Every entry in this file is a machine-learned estimate of what the listed functional would return, not a calculated or measured result. Some random noise has been added.

The ML-estimated r2SCAN data give the interface segregation energy (referenced to the dopant inside the semiconductor, negative if the best interface site attracts it) for a single Cl interstitial at the interface of Si(100) with an overlayer of Nb3Ge (A15) (remark: an idealized interface) as about -2.46 eV.
The ML-estimated r2SCAN dopant segregation energy for a single Te atom replacing Si at the Si(110) face beneath a layer of Sb (remark: an idealized interface) is about -1.2 eV.
The ML-estimated r2SCAN interfacial dopant segregation energy for Cd on Si(111) with As occupying one Si site at the interface (remark: an idealized interface) is -1.0 eV.
We consider the a-Sc0.9Al0.1O1.5/Si(100) interface with interstitial Ti (remark: an idealized interface; a learned potential made the glass), for which the ML-estimated r2SCAN bulk-to-interface segregation energy is -3.5 eV.
The interfacial segregation energy (energy at the preferred interface site, taking the semiconductor interior as zero) obtained with ML-estimated r2SCAN for an interstitial Mn atom placed at the NbB (relaxed from COD 1511254)-on-Si(111) interface (remark: an idealized interface) is -1.8 eV.
The entry for the Zr2Cu/Si(111) interface with substitutional In on the Si site (remark: an idealized interface) records the ML-estimated r2SCAN best-site segregation energy (interface minus semiconductor interior) as -1.1 eV.
The ML-estimated r2SCAN functional places the interfacial dopant segregation energy for one Cl atom in an interstitial position at the interface of Si(111) with an overlayer of TaCr2 (remark: an idealized interface) at -2.08 eV.
Modelling the O interstitial at the interface that SiGe(100) forms with Sb (arsenic type) (remark: an idealized interface) with ML-estimated r2SCAN, one finds that the segregation energy (dopant energy at the best interface site minus that inside the semiconductor) is -0.3 eV.
